# Approximate values from a learned model for materials that may not exist (not simulated directly)

Calculations on melt-quenched amorphous La₀.₃₅Hf₀.₂₈Si₀.₂₁Y₀.₁₆O₁.₂₉₁N₀.₃₀₃ with ML-r2SCAN+rVV10 (remark: a learned potential made the glass) yield a ΔE_f of -3.23 eV/atom.
With ML-DFT-r2SCAN, we obtain for amorphous Fe91B9 (remark: a learned potential made the glass) a ΔE_f of 0.09 eV/atom.